Estimates for ideal, clean interfaces

| Formula | Method | Remark | W_sep [J/m^2] |
|---|---|---|---|
| Ibam V6Si5(010) on P4/mmm FeNi(001) | ML-predicted r2SCAN+rVV10 | - | 4.75 |
| Pm-3m Ni3Si(111) on P63/mmc C(0001) | ML-predicted r2SCAN+rVV10 | - | 0.4 |
| Im-3m Fe (110)/I4/mcm Hf2Ge (101) stack | ML-predicted r2SCAN+rVV10 | - | 3.41 |
| P4/mmm CuAu (110)/P2/c GdTaO4 (010) stack | ML-predicted r2SCAN+rVV10 | this method failed a lab check: work of separation | 0.82 |
| Pm-3m ScAl3 (110)/Pnma NdRhO3 (001) stack | ML-predicted r2SCAN+rVV10 | this method failed a lab check: work of separation | 4.47 |
| P63/m Si3N4 (0001)/P-3m1 La2O3 (0001) stack | ML-predicted r2SCAN+rVV10 | - | 3.25 |
| I4/mmm Sr4P2O (110)/R-3m KErS2 (0001) stack | ML-predicted r2SCAN+rVV10 | - | 0.81 |
| P6222 NbGe2 (10-10)/I4/mmm In (101) stack | ML-predicted r2SCAN+rVV10 | - | 1.84 |
| Fm-3m Yb(100) on Fd-3m Si(110) | ML-predicted r2SCAN+rVV10 | this method failed a lab check: work of separation | 2.79 |
| C2/m NbAs2 (001)/P63/mmc WSe2 (0001) stack | ML-predicted r2SCAN+rVV10 | this method failed a lab check: work of separation | 0.82 |
| I4/mmm TiH2 (101)/P21/c NdS2 (100) stack | ML-predicted r2SCAN+rVV10 | this method failed a lab check: work of separation | 0.98 |
| Fm-3m Co2MnGa (100)/P-3m1 ZrTe2 (0001) stack | ML-predicted r2SCAN+rVV10 | - | 1.47 |
| I4/mmm TiAl3 (112)/Pm-3m NbIr3 (110) stack | ML-predicted r2SCAN+rVV10 | - | 5.08 |
| Ru (0001) on top of Ti-terminated Ti2SC (0001) | ML-predicted r2SCAN+rVV10 | this method has passed no lab check, and failed one on pairs that react | 5.33 |
| P6/mmm TaB2 (0001)/R-3m B6P (01-12) stack | ML-predicted r2SCAN+rVV10 | this method failed a lab check: work of separation | 4.85 |
| Pm-3m TbHg (100)/Pnma CaTiO3 (010) stack | ML-predicted r2SCAN+rVV10 | this method failed a lab check: work of separation | 2.8 |